ML estimates for real and hypothetical materials (not simulated directly).

| crystal | symmetry | functional | remark | result |
|---|---|---|---|---|
| Bi₂Se₃ monolayer/Zn(101̄0) | - | ML-r2SCAN+rVV10 with HSE06 band edges | this method failed a lab check | Schottky barrier to the conduction band -0.78 eV |
| Sr₁₂GeP₃Bi₄ | P2₁/m | ML-DFT-r2SCAN | - | bulk modulus B 32.0 GPa |
| MnPd5Ga6 | Immm | ML-DFT-r2SCAN | - | plasma frequency 5.43 eV |
| Ba₂RhO₄ (barium rhodium oxide) | I4₁/acd | ML-DFT-r2SCAN | - | bulk modulus B 115 GPa |